NpIn4 [Imma] by ML-r2SCAN meta-GGA -> DOS at EF with SOC 0.416 per eV per atom
Li2Ag4Pb2I3Cl7 [Cc] by ML-r2SCAN and r2SCAN+rVV10 -> Δn 0.121
Sr2ScO4 [I4/mmm] by ML-r2SCAN meta-GGA -> 450 nm reflectance 5.5 %
Mg2Pd2Sc3 [C2/m] by ML-r2SCAN meta-GGA -> electronic DOS at the Fermi energy 0.695 per eV per atom
Sc2S5 [Immm] by ML-r2SCAN+rVV10 -> Debye temperature from the mean phonon frequency 451 K
ZrTi2N [Cmmm] by ML-r2SCAN meta-GGA -> Young's modulus 237 GPa
RuAl (110)/BN (0001) (layered boron nitride type) interface by ML-r2SCAN+rVV10 (remark: this method failed a lab check) -> adhesion energy Wad (capped at twice the metal's surface energy) 0.54 J/m^2
Mg14FeCo [P4/mmm] by ML-r2SCAN meta-GGA -> elastic constant C44 44.4 GPa
NbTi2Ta3Mo6 [Cmmm] by ML-r2SCAN meta-GGA -> mean ε2 over 800–2500 nm (interband only, no Drude term) 37.1
LaZr5NiB6N [P42/mmc] by ML-r2SCAN meta-GGA -> CIE L* 75.5
K6HgTe4 [P63mc] by ML-r2SCAN+rVV10 and r2SCAN -> electron polaron stabilization energy 26 meV
CsCdI3 [Pnma] by ML-r2SCAN+rVV10 -> largest phonon DOS gap 3 cm^-1
Rb6Ti6Se15S [R3m] by ML-DD-r2SCANH with spin-orbit coupling -> smallest vertical gap relative to the band gap Eg, both from DD-r2SCANH 0.017 eV
CeTaN [P4/nmm] by ML-r2SCAN meta-GGA -> volume-normalized absorption cross section of a small nanosphere in water (400–700 nm) 18.9 μm²/μm³
Gd2Mg4GaSnPt2 [P4/mmm] by ML-r2SCAN meta-GGA -> visible light transmittance of a 10 nm film 26.0 %
K3Ca2TeO6 [C2/m] by ML-HSE06 hybrid DFT -> predicted band gap including spin-orbit coupling 1.07 eV
Sc3AgSiS7 [P63] by ML-r2SCAN meta-GGA -> piezoelectric coefficient d33 maximized over crystal orientation 30.0 pC/N
Mg2Sn2SbP3 [C2] by ML-r2SCAN+rVV10 and r2SCAN -> maximum longitudinal piezoelectric stress coefficient 0.14 C/m²
Hf2Ni6Ir5Ru5 [Cmmm] by ML-r2SCAN meta-GGA -> Young's modulus 343 GPa
CuHf2Pd4Ge4 [Immm] by ML-r2SCAN meta-GGA -> density ρ 10.6 g/cc
Eu2GeS4 [P21/m] by ML-r2SCAN+rVV10 -> VB1–VB2 splitting in the spin channel of the VBM 0.000 eV
YTiAl [Amm2] by ML-r2SCAN meta-GGA -> net magnetization 0.002 μB/atom
Sr2Ru8Zr [Amm2] by ML-r2SCAN meta-GGA -> αs (opaque sample) 35.5 %
O3Au4Al [C2/m] by ML-r2SCAN meta-GGA -> ε2^inter(1.25 eV) 7.1